A fitted model's guesses for materials that may not exist (not calculations).

ML-r2SCAN with HSE06 band edges run on ordered CuInTe0.5S1.5 [C2, No. 5], S-on-In antisite defect (remark: further charges may be stable) finished: (+1/0) level relative to the valence band maximum = 0.28 eV
ML-HSE06 run on KO2Ta [P6_3/mmc, No. 194], Br replacing O (remark: further charges may be stable) finished: (+1/0) level relative to the valence band maximum = 1.56 eV
ML-r2SCAN with HSE06 band edges run on tin dioxide [Pbcn, No. 60], Cl replacing O (remark: further charges may be stable) finished: (+1/0) level relative to the valence band maximum = 3.11 eV
ML-r2SCAN with HSE06 band edges run on Mg2HgCdS4 [I-42m], Ga on Mg's site (remark: further charges may be stable) finished: (+1/0) level relative to the valence band maximum = 2.55 eV
ML-r2SCAN with HSE06 band edges run on strontium phosphate [R-3m, No. 166], Zr replacing O (remark: further charges may be stable) finished: (+1/0) level relative to the valence band maximum = 4.37 eV
ML-r2SCAN+rVV10 with HSE06 band edges run on KCuS [Pnma], Mg on Cu's site (remark: further charges may be stable) finished: (+1/0) level relative to the valence band maximum = 1.94 eV
ML-r2SCAN with HSE06 band edges run on O6Sc3Y [P2_1/m, No. 11], F replacing O (remark: further charges may be stable) finished: (+1/0) level relative to the valence band maximum = 4.22 eV
ML-DD-RSH-CAM run on Ag2Se2SnTe [Cmc2_1, No. 36], Sb replacing Sn (remark: further charges may be stable) finished: (+1/0) level relative to the valence band maximum = 0.42 eV
ML-HSE06 run on S2SeSr3 [P-3m1, No. 164], C replacing S (remark: further charges may be stable) finished: (+1/0) level relative to the valence band maximum = 1.31 eV
ML-DD-RSH-CAM run on RaSr5Te6 [C2/m, No. 12], Te vacancy (remark: further charges may be stable) finished: (+1/0) level relative to the valence band maximum = 2.51 eV
ML-r2SCAN+rVV10 with HSE06 band edges run on ordered Mg0.5Cd0.5SnAs2 [I-4, No. 82], In replacing Cd (remark: further charges may be stable) finished: (+1/0) level relative to the valence band maximum = 0.82 eV
ML-r2SCAN with HSE06 band edges run on Ni2Sc2O7 [Fd-3m], O vacancy (remark: further charges may be stable) finished: (+1/0) level relative to the valence band maximum = 1.40 eV
ML-HSE06 run on PdPtS4 [P2_1/c, No. 14], Br replacing S (remark: further charges may be stable) finished: (+1/0) level relative to the valence band maximum = 0.67 eV
ML-HSE06 run on ordered Hf0.5Ti0.5O2 [P2/c, No. 13], Nb replacing Hf (remark: further charges may be stable) finished: (+1/0) level relative to the valence band maximum = 3.40 eV
ML-r2SCAN+rVV10 with HSE06 band edges run on Ba8F18Mg4O3 [Cc, No. 9], La replacing Ba (remark: further charges may be stable) finished: (+1/0) level relative to the valence band maximum = 5.10 eV
ML-HSE06 run on RbOH·H2O [Cmc2_1, No. 36], Ba replacing Rb (remark: further charges may be stable) finished: (+1/0) level relative to the valence band maximum = 6.16 eV
ML-HSE06 run on GaMg2N4Sb [Pmn2_1, No. 31], In replacing Mg (remark: further charges may be stable) finished: (+1/0) level relative to the valence band maximum = 2.63 eV
ML-DD-RSH-CAM run on SrBiF7 [P21/m], Sr vacancy (remark: further charges may be stable) finished: (+1/0) level relative to the valence band maximum = 2.69 eV
ML-HSE06 run on BaIn2O4 [Fd-3m, No. 227], Cl replacing O (remark: further charges may be stable) finished: (+1/0) level relative to the valence band maximum = 3.14 eV
ML-HSE06 run on SrCa7Ti8O24 [Pc], Al on Ca's site (remark: further charges may be stable) finished: (+1/0) level relative to the valence band maximum = 3.81 eV
ML-r2SCAN with HSE06 band edges run on ordered ZnGa2Si0.5Ge0.5P4 [P1, No. 1], Si-on-Ga antisite defect (remark: further charges may be stable) finished: (+1/0) level relative to the valence band maximum = 2.04 eV
ML-r2SCAN+rVV10 with HSE06 band edges run on CdCu2GeSe2Te2 [Fmm2, No. 42], Ni replacing Cu (remark: further charges may be stable) finished: (+1/0) level relative to the valence band maximum = 0.30 eV
ML-HSE06 run on Mg2S3Zn [Cc, No. 9], P replacing S (remark: further charges may be stable) finished: (+1/0) level relative to the valence band maximum = 0.90 eV
ML-HSE06 run on ZnGeO3 [R3c], Ag on Zn's site (remark: further charges may be stable) finished: (+1/0) level relative to the valence band maximum = 0.76 eV